Estimates from a network trained on simulations for real and hypothetical materials (not first-principles results)

Crystal; Space group; Method; Result
Mg2Ir4Cu3; C2/m; ML-DFT-r2SCAN; T_vis of a 10 nm film 16.1 %
TiNbGe3Te2Ir; P31m, #157; ML-r2SCAN+rVV10; Im ε_inter at ħω = 0.5 eV 16.1